Within ML-r²SCAN, the neutral point defect V$_\text{B}$ in tetragonal La$_{8}$Nb$_{12}$Al$_{5}$B$_{5}$ [I4/mcm, tetragonal] (B-rich) is found to have a formation energy of 2.33 eV.
Within ML-r2SCAN+rVV10, the neutral point defect V$_\text{Se}$ in monoclinic Ce$_{2}$Y$_{4}$HgSe$_{10}$ [Cm, monoclinic] (Se-rich) is found to have a formation energy of 2.37 eV.